(110) KTlZnSiTe4 surface (I222, no. 23) | ML-r²SCAN | γ_surf: 0.17 J/m²
Co3Ni intermetallic (Pnma, no. 62), (001)-oriented surface | ML-r²SCAN | γ_surf: 2.47 J/m²
NaYSb4S8 (Pmn21), (010) surface | ML-r²SCAN | γ_surf: 0.21 J/m²
barium indium bismuth bromide (BaIn3Bi3Br20) (P4/n, no. 85), (111)-oriented surface | ML-r²SCAN | γ_surf: 0.11 J/m²
Rh5Tl intermetallic (P6/mmm, no. 191), (11-21)-oriented surface | ML-r²SCAN | γ_surf: 1.53 J/m²
Fe7Co3 intermetallic (C2/m, no. 12), (100)-oriented surface | ML-r²SCAN | γ_surf: 2.77 J/m²
(100) C10H11BrO surface (P2_1, no. 4) | ML-r²SCAN | γ_surf: 0.03 J/m²
Cs2Ag5In3 intermetallic (C2/m, no. 12), (210)-oriented surface | ML-r²SCAN | γ_surf: 0.39 J/m²
V4CrIr5 (P4/mmm), (001) surface | ML-r²SCAN | γ_surf: 2.87 J/m²
strontium ytterbium selenide (Sr2Yb3Se6) (C2/m, no. 12), (401)-oriented surface | ML-r²SCAN+rVV10 | γ_surf: 0.65 J/m²
(01-18) GaSiCN surface (R3m, no. 160) | ML-r²SCAN | γ_surf: 2.62 J/m²
NbTa (Cmmm), (010) surface | ML-r²SCAN | γ_surf: 2.41 J/m²
KCeS2 (R-3m), (0001) surface | ML-r²SCAN | γ_surf: 0.51 J/m²
TiAl2Ga intermetallic (I4/mmm, no. 139), (110)-oriented surface | ML-DFT-LDA | γ_surf: 1.84 J/m²
(10-14) SrGe(BO3)2 surface (R-3, no. 148) | ML-r²SCAN | γ_surf: 0.74 J/m²
Rb3SI (Pnma), (120) surface | ML-r²SCAN | γ_surf: 0.17 J/m²